Machine-learning estimates, not calculations

Crystal, Method, Remark, W_sep [J/m2]
film of Fm-3m TbTe (100) on Pm-3m PdCu3 (110), ML-r²SCAN+rVV10, -, 2
film of Cmcm ScGe (010) on Fd-3m LaRh2 (110), ML-r²SCAN+rVV10, -, 2.92
film of P6/mmm TaB2 (10-11) on P63/mmc PtSb (10-11), ML-r²SCAN+rVV10, -, 2.42
film of P4/mmm CuAu (101) on P42/mnm CrO2 (100), ML-r²SCAN+rVV10, -, 1.69
film of Fd-3m NdMg2 (111) on Pm-3m ScRh3 (111), ML-r²SCAN+rVV10, -, 3.13
film of P-31m Li2ZrF6 (10-11) on Cmcm MgTi2O5 (001), ML-r²SCAN+rVV10, -, 0.75
Pm-3m SrMg(100) on P63mc InN(11-20), ML-r²SCAN+rVV10, this method failed a lab check: work of separation, 2.45
film of P213 RhSi (100) on Fm-3m NaI (100), ML-r²SCAN+rVV10, this method failed a lab check: work of separation, 0.7